Machine-learning estimates for possibly hypothetical materials (not first-principles results)

ML-r2SCAN run on Y2Pd2In [P4/mbm] finished: volume-specific absorption cross-section σ_abs/V of a small sphere in H₂O (700–1350 nm) = 6.14 μm²/μm³